crystal  theory  remark  Schottky barrier to the conduction band [eV]
rhombohedral calcium hexafluoroplatinate (12-32) covered by monoclinic hafnium tritelluride (001)  ML-r²SCAN+rVV10 with HSE06 band edges  this method failed a lab check  1.00
monoclinic AlGa3N4(010) [wurtzite (11-20)] covered by cubic yttrium dihydride (110)  ML-r²SCAN+rVV10 with HSE06 band edges  this method failed a lab check  1.02
cubic zinc selenide (110) covered by hexagonal titanium(10-11), lattice match 2  ML-r²SCAN+rVV10 with HSE06 band edges  this method failed a lab check  0.33
tetragonal K2MgH4(001) covered by hexagonal osmium(0001)  ML-r²SCAN+rVV10 with HSE06 band edges  this method failed a lab check  1.52